Compound, Functional, Remark, Hole barrier from the first layer into the second layer [eV]
Na0.5Ag0.5TaO3/SrHf0.25Ti0.75O3 heterostructure (substrate: SrTiO3(001)), an ML model of a dielectric-dependent hybrid + spin-orbit coupling, this method failed a lab check, 0.46
β-(Al0.75In0.25)2O3/β-(Al0.375Ga0.625)2O3 heterostructure (substrate: β-Al0.5In0.25Ga1.25O3(−201)), an ML model of a dielectric-dependent hybrid + spin-orbit coupling, this method failed a lab check, 0.01
KTa0.25Nb0.75O3/BiAl0.25Sc0.75O3 heterostructure (substrate: NdScO3(001)), an ML model of a dielectric-dependent hybrid + spin-orbit coupling, this method failed a lab check, -0.64
SrZrO3/SrZr0.75Sn0.25O3 heterostructure (substrate: BaTiO3(001)), an ML model of a dielectric-dependent hybrid + spin-orbit coupling, this method failed a lab check, 0.10
β-Al1.25In0.25Ga0.5O3/β-Al0.75In0.25GaO3 heterostructure (substrate: β-In0.25Ga1.75O3(010)), an ML model of a dielectric-dependent hybrid + spin-orbit coupling, this method failed a lab check, -0.15
PbHfO3/KNbO3 heterostructure (substrate: SrTiO3(001)), an ML model of a dielectric-dependent hybrid + spin-orbit coupling, this method failed a lab check, 0.93
β-AlGaO3/β-Al0.5In0.25Ga1.25O3 heterostructure (substrate: β-Al0.25Ga1.75O3(010)), an ML model of a dielectric-dependent hybrid + spin-orbit coupling, this method failed a lab check, -0.11
PbZr0.25Hf0.75O3/LaGa0.25Sc0.75O3 heterostructure (substrate: PbSnO3(001)), an ML model of a dielectric-dependent hybrid + spin-orbit coupling, this method failed a lab check, 0.83
PbZr0.5Ti0.5O3/CaSn0.75Ge0.25O3 heterostructure (substrate: LaAlO3(001)), an ML model of a dielectric-dependent hybrid + spin-orbit coupling, this method failed a lab check, 1.86
KTaO3/AgTa0.25Sb0.75O3 heterostructure (substrate: AgNbO3(001)), an ML model of a dielectric-dependent hybrid + spin-orbit coupling, this method failed a lab check, -0.66
CaGeO3/SrHfO3 heterostructure (substrate: LaInO3(001)), an ML model of a dielectric-dependent hybrid + spin-orbit coupling, this method failed a lab check, 0.51
Ba0.5Sr0.5Sn0.25Ge0.75O3/PbHf0.5Sn0.5O3 heterostructure (substrate: AgNbO3(001)), an ML model of a dielectric-dependent hybrid + spin-orbit coupling, this method failed a lab check, -0.69
β-Al1.25In0.5Ga0.25O3/β-(Al0.75Ga0.25)2O3 heterostructure (substrate: β-Al0.25Ga1.75O3(001)), an ML model of a dielectric-dependent hybrid + spin-orbit coupling, this method failed a lab check, 0.25
SrGeO3/Sr0.5Pb0.5Zr0.25Sn0.75O3 on SrTiO3(001), an ML model of a dielectric-dependent hybrid + spin-orbit coupling, this method failed a lab check, -0.59
β-AlGaO3/β-Ga2O3 heterostructure (substrate: β-Al1.5In0.5O3(010)), an ML model of a dielectric-dependent hybrid + spin-orbit coupling, this method failed a lab check, -0.01
KTa0.5Sb0.5O3/LaAl0.25Sc0.75O3 heterostructure (substrate: LaScO3(001)), an ML model of a dielectric-dependent hybrid + spin-orbit coupling, this method failed a lab check, -0.32